Ge2Te3 [C2/c], (110) surface, from the bulk band edges; ML-HSE; VBM depth below vacuum: 5.46 eV
BaIn3Ge [No. 107]; ML-r2SCAN, quasi-harmonic to first order; mean linear thermal expansion coefficient at 300 K from r2SCAN: 18.2 ppm/K
glassy Si–B–Al–O–N (14.8 at.% Si, 12.4 at.% B, 11.7 at.% Al, 52 at.% O and 9.2 at.% N); ML-r2SCAN+rVV10 (remark: a learned potential made the glass); ρ: 2.39 g cm⁻³
Ca3TiO5 [P4/mmm]; ML-HSE; estimated band-gap energy: 3.84 eV
Ru2Al9 [No. 129]; ML-r²SCAN; room-temperature resistivity: 62 uOhm cm
La7ScNb4N12 [No. 71]; ML-r²SCAN (remark: without LO-TO splitting); highest phonon wavenumber at q = 0 (without LO–TO splitting): 665 cm⁻¹
a-Ta0.9Mg0.1O2.35 in contact with GaN; ML-r2SCAN with hybrid band edges (remark: a learned potential made the glass; this method failed a lab check); conduction-edge offset (insulator relative to the semiconductor): 1.34 eV
Fe2TaAl [Cccm], (010) surface; ML-r²SCAN; surface energy σ: 2.66 J m⁻²